monoclinic La$_2$I$_3$Cl$_3$ [Cm, no. 8] was studied in ML-r2SCAN meta-GGA, where its electronic permittivity equals 4.1.
orthorhombic GaAsO$_3$ [Pnma, no. 62] was studied in ML-PBE0, where its electronic permittivity equals 4.6.
Tl2PdCl6 [Fm-3m] was studied in ML-r²SCAN and r²SCAN+rVV10, where its electronic permittivity equals 5.1.
Within ML-r²SCAN+U and HSE06, monoclinic Mn$_3$PdF$_8$ [P2, no. 3] is found to have an electronic permittivity of 2.7.
Within ML-HSE06 hybrid DFT, monoclinic ScSbTe$_3$ [P2$_1$/m, no. 11] is found to have an electronic permittivity of 13.
rhombohedral NaBa$_3$NbO$_6$ [R$\bar{3}$c, no. 167] was studied in ML-HSE06 hybrid DFT, where its electronic permittivity equals 3.8.
Within ML-r2SCAN meta-GGA, tetragonal Cs$_2$SeCl$_4$ [P4/mmm, no. 123] is found to have an electronic permittivity by r2SCAN of 2.8.
Within ML-HSE06 hybrid DFT, triclinic LiHCO$_3$ [P$\bar{1}$, no. 2] is found to have an electronic permittivity of 2.2.
Within ML-HSE06 hybrid DFT, Li4ScOsO6 [Cm] is found to have an electronic permittivity of 4.2.
Within ML-r2SCAN meta-GGA, cubic KBaInWO$_6$ [F$\bar{4}$3m, no. 216] is found to have an electronic permittivity of 4.4.
rhombohedral CuSnF$_6$ [R$\bar{3}$, no. 148] was studied in ML-r²SCAN+U and HSE06, where its electronic permittivity equals 2.2.
Within ML-HSE06, on the structure from r²SCAN, monoclinic KDyF$_4$ [P2$_1$/c, no. 14] is found to have an electronic permittivity in HSE06 of 2.1.
Nd2Er3Lu3S12 [P21/m] was studied in ML-r²SCAN and r²SCAN+rVV10, where its electronic permittivity equals 6.6.
monoclinic NH$_4$In$_4$IBr$_4$ [Cm, no. 8] was studied in ML-HSE06 hybrid DFT, where its electronic permittivity equals 5.7.
Within ML-HSE06 hybrid DFT, KAgHgSe2O6 [R-3m] is found to have an electronic permittivity of 3.4.
Within ML-r²SCAN and r²SCAN+rVV10, BaSi₂SeSO₆F₆ [R3̄] is found to have an electronic permittivity of 2.5.
orthorhombic Mg$_2$(SO$_4$)S [P2$_1$2$_1$2$_1$, no. 19] was studied in ML-r2SCAN meta-GGA, where its electronic permittivity by r2SCAN equals 2.9.
trigonal SrAgYF$_6$ [P$\bar{3}$1c, no. 163] was studied in ML-HSE06 hybrid DFT, where its electronic permittivity equals 2.1.
Sr3Fe2O6 [Pbcn] was studied in ML-r²SCANh, where its electronic permittivity equals 4.1.
Within ML-r²SCAN+U and HSE06, monoclinic Co$_3$B$_7$O$_{13}$I [Cc, no. 9] is found to have an electronic permittivity of 3.4.
tetragonal CrSnMoO$_6$ [P4$_2$nm, no. 102] was studied in ML-HSE06 hybrid DFT, where its electronic permittivity equals 5.6.
Within ML-r²SCAN and r²SCAN+rVV10, Ba20Bi10Se14S21 [C2] is found to have an electronic permittivity of 7.1.
Within ML-r2SCAN meta-GGA, tetragonal BeAlCuSe$_2$S [P$\bar{4}$m2, no. 115] is found to have an electronic permittivity by r2SCAN of 6.2.
orthorhombic MgZn$_3$Se$_4$ [Pmn2$_1$, no. 31] was studied in ML-HSE06 hybrid DFT, where its electronic permittivity equals 5.5.
cubic Lu$_3$Au$_3$Sb$_4$ [I$\bar{4}$3d, no. 220] was studied in ML-r2SCAN meta-GGA, where its electronic permittivity by r2SCAN equals 23.
Within ML-r2SCAN meta-GGA, trigonal Ca$_9$Sn$_3$O [P$\bar{3}$m1, no. 164] is found to have an electronic permittivity by r2SCAN of 15.
tetragonal Tb(OH)$_3$ [P4$_2$/m, no. 84] was studied in ML-HSE06 hybrid DFT, where its electronic permittivity equals 3.1.
monoclinic In$_3$SbS$_4$ [P2$_1$/m, no. 11] was studied in ML-HSE06 hybrid DFT, where its electronic permittivity equals 9.
Within ML-HSE06 hybrid DFT, orthorhombic Zn$_3$Be$_2$O$_5$ [Pna2$_1$, no. 33] is found to have an electronic permittivity of 3.4.
monoclinic Sr$_9$Sn$_{14}$Bi$_2$O$_{40}$ [Pm, no. 6] was studied in ML-r2SCAN meta-GGA, where its electronic permittivity equals 4.1.
Within ML-HSE06 hybrid DFT, orthorhombic KCuCdTe$_2$ [Pnma, no. 62] is found to have an electronic permittivity of 6.7.
Within ML-HSE06 hybrid DFT, trigonal Na$_2$GeTeO$_6$ [P$\bar{3}$1c, no. 163] is found to have an electronic permittivity of 2.9.